According to ML-r²SCAN, the (011) surface plane of Cu2 Fe2 O5 (P1) has a surface energy of 1.0 J/m2. According to ML-r2SCAN+rVV10, the (311) surface of CaAl2Te4 (Fddd) has a surface energy of 0.4 J/m2. According to ML-r²SCAN, the (001) surface plane of La2 Ni1 Rh1 Sn4 (Amm2) has a surface energy of 1.0 J/m2. According to ML-r²SCAN, the (31-2) surface plane of C3 Ho2 Sc2 (C2/m) has a surface energy of 1.3 J/m2. At the ML-r²SCAN level, the (210) surface of Sc2CuSi2 (P4/mbm) shows a surface energy of 1.6 J/m2. According to ML-r2SCAN+rVV10, the (110) surface of Mg2PuSe3 (Cmcm) has a surface energy of 0.7 J/m2. According to ML-r²SCAN, the (10-10) surface plane of Co5 Ni1 (P-62m) has a surface energy of 2.5 J/m2. At the ML-r2SCAN+rVV10 level, the (10-11) surface of YRu3Ni2 (P6/mmm) shows a surface energy of 2.6 J/m2.